Read every value below as a machine-learned estimate of what the stated method would give, not as a calculation or measurement. Some random noise has been added.

For Sr on La's site next to interstitial Pd in hexagonal La2O3 (P-3m1), the pair binding energy (isolated defects minus complex) for neutral pair from neutral constituents expected from ML-hybrid DFT (HSE06) is 4.3 eV.
ML-hybrid DFT (HSE06) predicts the complex binding energy (positive = bound) for neutral defects for the Ni_Al–Mo_i complex in theta-alumina to be 4.1 eV.
The association energy (> 0 is attractive) for neutral defects that ML-hybrid DFT (HSE06) assigns to a complex of a substitutional Ni atom and Pd at an interstitial site in Ge is about 1.33 eV.
With exchange and correlation described by ML-DFT (r2SCAN), the segregation energy (negative when the best interface site is more stable than a site inside the semiconductor) for an interstitial Sc atom at the interface between a-HfSiO4 and Si (100) (remark: an idealized interface; a learned potential made the glass) is -1.12 eV.
The value we adopt for the ML-hybrid DFT (HSE06) Eb (neutral defects, positive = bound) of the Va_Mo–Ta_i pair in 2H-molybdenum disulfide is about 7.2 eV.
ML-hybrid DFT (HSE06) association energy for neutral defects (> 0 is attractive) for interstitial Fe next to interstitial Sc in zinc-blende SiGe (F-43m, an ordered alloy): about 1.5 eV.
For a film of Pd (111) on Ta2O5 (100) with B at 4.7 atoms per nm² at the interface (remark: not checked against measurements), the relaxed separation energy per unit area at the ML-DFT (r2SCAN) level of theory is 1.38 J m-2.
For the F interstitial at the Si (100) face beneath a layer of Co (remark: an idealized interface), the ML-DFT (r2SCAN) bulk-to-interface segregation energy is -1.4 eV.
For the relaxed work of separation of rutile-structured GeO2 (110) coated with Pt (111), with 1/3 ML of Cr at the boundary (remark: this method failed a lab check: a work of adhesion's change between two substrates), ML-r²SCAN+rVV10 yields 1.7 J m-2.
When a complex of the Ru interstitial and a Fe-on-Si substitution (Ruᵢ–Fe_Si) in zinc-blende Si₀.₅Ge₀.₅ (atomically ordered alloy) is treated with ML-hybrid DFT (HSE06), the binding energy (positive if they attract) (between neutral defects) is 1.9 eV.
